Rough figures, taken from calculations and perturbed at random.

The value we adopt for the approximate r²SCAN (VASP, relaxed) energy of segregation from the bulk of a-Ti0.50(Si,Ge)0.50/Si0.5Ge0.5 contact sample 5 with interstitial S in the film (site 2, neighbors: 1 Ti, 2 Ge, 2 Si) is about -3.08 eV.
The approximate hybrid DFT (HSE06) 3D migration barrier for migration of the tantalum interstitial in rhombohedral lanthanum aluminate (q = +2, unpaired electrons: 1) is 0.89 eV.
For S for Si in plane 3 (site 1, with 4 Si as neighbours) at a contact of amorphous Ti0.50Si0.50 on Si, wide sample 7, we find the approximate HSE06+SOC energy of segregation from the bulk to be about -1.9 eV.
Result for CaPb3 on 3C-SiC(001) (remark: this method failed its lab check), approximate r²SCAN with HSE06 band edges level, electron injection barrier: 0.10 eV.
We consider Si_B–Si_B in cubic boron arsenide, for which the approximate hybrid DFT (HSE06) pair binding energy (positive = bound) for Si_B^{+1} + Si_B^{+1} + e⁻ -> (Si_B–Si_B)^{+1} is -0.25 eV.
For F_O–N_O in sinoite (disilicon dinitride oxide) (remark: F_O–N_O(-2) has rearranged away from the named sites), we find the approximate hybrid DFT (HSE06) (-2/0) level relative to the valence band maximum to be 4.22 eV.
Entry for S_O–v_O in quartz (silica) (P3221, no. 154) (remark: S_O–v_O(+2) has rearranged away from the named sites; S_O–v_O(+2) may not be converged): approximate hybrid DFT (HSE06) metastable (+1/+2) level's depth below the conduction band minimum = 4.3 eV.
Approximate hybrid DFT (HSE06) puts the pair binding energy (positive = bound) for C_O^{+1} + Lu_Hf^{-1} -> (C_O–Lu_Hf)^{0} for C_O–Lu_Hf in m-hafnium oxide at 0.53 eV.
For the E(dopant in Al0.5Ga0.5As) − E(dopant in GaAs) of substitutional Se on the As site at the Al0.5Ga0.5As/GaAs(001) interface (1.56×10¹⁴ per cm²), approximate DFT (r2SCAN) yields -0.07 eV.
When I-42d CuGaSe2(101) on I4/mmm Ba2ZnN2(110) is treated with approximate r²SCAN+rVV10 with HSE06 band edges, the valence band offset of CuGaSe2 with respect to Ba2ZnN2 is 0.2 eV.
Checked the approximate r²SCAN+rVV10 with HSE06 band edges hole injection barrier for AlSb(110) [F-43m] contacted by CrB4(100) [Pnnm] (remark: this method failed a lab check: a barrier's change between two metals on one substrate) and got 0.66 eV.
The approximate hybrid DFT (HSE06) prediction for the pair binding energy (positive = bound) for neutral pair from neutral constituents of B_Si–B_Si in c-silicon is about -0.39 eV.
Approximate DFT (r2SCAN) | Al migration by the vacancy mechanism in Au (Fm-3m, fcc, on Au's site, paired with a vacancy of Au) | Q_d | 0.6 eV
For the Hg0.3125Mg0.6875Se0.9375Te0.0625/HgxCd1−xSe (x = 0.1875) heterojunction grown on GaSb(001), approximate HSE06+SOC gives the valence band offset of Hg0.3125Mg0.6875Se0.9375Te0.0625 with respect to Hg0.1875Cd0.8125Se as -0.28 eV.
The pair binding energy (positive = bound) for Ga_Hf^{-1} + Si_Hf^{0} -> (Ga_Hf–Si_Hf)^{-1} obtained with approximate DFT (r2SCAN) for Ga on Hf's site next to Si on Hf's site in HfZrO4 (Pc, an ordered alloy) is about 0.45 eV.
Method: approximate r²SCAN (VASP, relaxed); property: energy of segregation from the bulk; structure: interstitial Sb in the amorphous film of an a-Ti0.50Si0.50/Si contact (site 2, 3 Ti and 6 Si neighbors, wide sample 7); value: about -0.4 eV.
With the approximate DFT (r2SCAN) functional, the energy to transfer the dopant from the Si0.75Ge0.25 interior to the interface for Bi in place of Ge or Si at the interface of Si on Si0.75Ge0.25(001) (0.83×10¹⁴ per cm²) (remark: the alloy is an ordered stand-in) works out to 0.0 eV.
Within approximate hybrid DFT (HSE06), the energy to transfer the dopant from the In0.25Ga0.75As interior to the interface for beryllium substituted for gallium or indium at the interface between In0.25Ga0.75As and the GaAs(001) substrate (1.56×10¹⁴ per cm²) comes to -0.01 eV.
